Surrogate-model predictions

## TiAl3(101) (I4/mmm) on a LiBr(100) (Fm-3m) substrate
surrogate r2SCAN+rVV10 results
remark: this method failed a lab check: work of separation
work of separation W_sep: 0.35 J/m2

## W(110)/tugarinovite-structured MoO2(100) interface
surrogate r2SCAN+rVV10 results
remark: this method has passed no lab check, and failed one on pairs that react
work of separation W_sep: 2.8 J/m2

## TiC(100) (Fm-3m) on a WB(112) (I4_1/amd) substrate
surrogate r2SCAN+rVV10 results
work of separation W_sep: 3.75 J/m2

## Fd-3m LiGa(110) on Pa-3 PdAs2(110)
surrogate r2SCAN+rVV10 results
work of separation W_sep: 1.65 J/m2

## R-3m LiPb(10-11) on Fd-3m TiW(100) [bcc (100)]
surrogate r2SCAN+rVV10 results
work of separation W_sep: 2.37 J/m2

## C2/m Nb6C5(11-1) on P6/mmm ZrB2(11-20)
surrogate r2SCAN+rVV10 results
work of separation W_sep: 3.85 J/m2

## Pnma SrY2O4(100) on Fm-3m LiI(110)
surrogate r2SCAN+rVV10 results
work of separation W_sep: 0.5 J/m2

## CoGa3(001) (P4_2/mnm) on a TaN(11-20) (P-62m) substrate
surrogate r2SCAN+rVV10 results
work of separation W_sep: 2.4 J/m2

## Gd2BiO2(001) (I4/mmm) on a VIr3(111) (Pm-3m) substrate
surrogate r2SCAN+rVV10 results
work of separation W_sep: 3.53 J/m2

## PtIn2(111) (Fm-3m) on an In(001) (I4/mmm) substrate
surrogate r2SCAN+rVV10 results
work of separation W_sep: 1.28 J/m2

## Ta(111) (Im-3m) on a CuBr(111)A (F-43m) substrate
surrogate r2SCAN+rVV10 results
remark: this method failed a lab check: work of separation
work of separation W_sep: 2.73 J/m2

## Fm-3m KCl(100) on C2/m Ga4GeO8(20-1)
surrogate r2SCAN+rVV10 results
work of separation W_sep: 0.26 J/m2